Formula & Symmetry & System & Functional & Remark & Result \\
\hline
TaTiO₄ & I4₁md, #109 & neutral tantalum vacancy defect, Ta-rich limit & ML-r2SCAN+U & - & defect formation energy 4.95 eV \\
In2GeSe4 & C2/m & (110) surface, from the bulk band edges & ML-HSE06 & - & ionization potential 5.15 eV \\
GaLiGe(110) surface & F4̄3m, #216 & - & ML-r2SCAN+rVV10 & - & surface energy 0.97 J/m² \\
Sn₅Ta₄Ti₈C₈ & P6̄m2, #187 & - & ML-r²SCAN & - & energy of formation -0.75 eV per atom \\
Ru₂P/Si(110) Schottky junction, with P segregation & - & - & ML-r²SCAN & - & interface energy -0.22 J/m² \\
Gd₂Ce₈O₁₉ & P4̄m2, #115 & - & ML-r²SCAN & - & mean electron mass 16.7 electron masses \\
TlCs₂Cl₅ & I4mm, #107 & - & ML-r2SCAN+rVV10 & - & hole mass 2.86 m_e \\
BaB₂O₈ & Cc, #9 & - & ML-HSE06 & - & energy of formation -1.57 eV per atom \\
As₂O₅ (arsenic(V) oxide) & C2/c, #15 & (101) face & ML-RPBE & - & adsorption energy of H by RPBE -0.56 eV \\
Co₉ZrSc₂ & R3̄m, #166 & - & ML-r²SCAN & - & shear modulus 41.7 GPa \\
LaRu₂(100) [Fd3̄m] on a Ta₃N₅(001) [Cmcm] substrate & - & - & ML-r2SCAN+rVV10 & this method failed a lab check & work of separation 3.34 J/m² \\
Ag(111) [Fm3̄m] on a LuTaO₄(010) [P2/c] substrate & - & - & ML-r2SCAN+rVV10 with HSE06 band edges & this method failed a lab check & electron barrier 0.96 eV \\